# Estimates from a network trained on simulations for real and hypothetical materials (not simulated directly)

Calculations on a (110)-oriented Y$_{2}$Pt$_{5}$Ga surface (Pbam) with an ML model of the study of adsorption in HSE06 (starting from r2SCAN's structures) yield an adsorption energy of OH by HSE06 of -1.0 eV.
Calculations on a (10$\bar{1}$0)-oriented AsMg$_{2}$Sn surface (P6$_{3}$/mmc) with ML-r2SCAN yield an adsorption energy of OH by r2SCAN of -1.3 eV.
With ML-r2SCAN, we obtain for a (110)-oriented FeNi surface (Pm$\bar{3}$m) an adsorption energy of S by r2SCAN of -2.3 eV.
With ML-RPBE, we obtain for the (101) surface of TbRu2P2 (P4/nmm) an adsorption energy of C by RPBE of 2.3 eV.
With ML-RPBE, we obtain for a (001)-oriented Hf$_{9}$Zr$_{3}$Ni$_{15}$Au$_{5}$ surface (Cmcm) an adsorption energy of CO by RPBE of -1.3 eV.
With ML-RPBE, we obtain for a (010)-oriented Ta$_{3}$SnO surface (Cmcm) an adsorption energy of N by RPBE of -1.5 eV.
Calculations on the (001) surface of BaTiRhP2 (I-4m2) with ML-RPBE yield an adsorption energy of OOH by RPBE of 2.1 eV.
With ML-RPBE, we obtain for the (10-10) surface of YCo5 (P6/mmm) an adsorption energy of N by RPBE of -1.5 eV.
With ML-RPBE, we obtain for a (110)-oriented ErAl surface (Pm$\bar{3}$m) an adsorption energy of OH by RPBE of -2.0 eV.
With ML-RPBE, we obtain for a (001)-oriented Rh$_{5}$Cu$_{3}$ surface (P4/mmm) an adsorption energy of H by RPBE of -0.2 eV.
With ML-RPBE, we obtain for a (130)-oriented SnNiP surface (Cmcm) an adsorption energy of Cl by RPBE of -0.5 eV.
With an ML model of the study of adsorption in HSE06 (starting from r2SCAN's structures), we obtain for a (0001)-oriented Pr$_{5}$Mn$_{19}$B$_{6}$ surface (P6/mmm) an adsorption energy of OH by HSE06 of -1.7 eV.
With ML-RPBE, we obtain for a (011)-oriented V$_{3}$B surface (Pnma) an adsorption energy of C by RPBE of 0.5 eV.
With an ML model of the study of adsorption in HSE06+D4 (starting from r2SCAN's structures), we obtain for a (0001)-oriented Y$_{2}$V$_{2}$Pd$_{15}$ surface (R$\bar{3}$m) an adsorption energy of H by HSE06+D4 of -0.9 eV.
With ML-RPBE, we obtain for a (001)-oriented Th$_{3}$OsC$_{3}$ surface (P4/mmm) an adsorption energy of H by RPBE of -0.4 eV.
With ML-RPBE, we obtain for a (170)-oriented BaDyCuTe$_{3}$ surface (Cmcm) an adsorption energy of N by RPBE of 1.9 eV.